Properties predicted by machine learning for possibly hypothetical materials.

CaMgZnN2 in C222
functional: ML-r²SCAN
remark: without LO-TO splitting
highest optical phonon frequency at Γ: 610 1/cm

crystalline NiAlC2/amorphous ZrO2 gate stack
functional: ML-r²SCAN
remark: a learned potential made the glass; this method failed a lab check
effective gate work function φm,eff: 3.81 eV

iodine in hexagonal close-packed cobalt at 650 K
functional: ML-r²SCAN
Gibbs free energy of grain boundary segregation: -1.15 eV

Na3Ga2NpO6 in C2/m
functional: ML-r²SCAN
formation energy: -2.27 eV per atom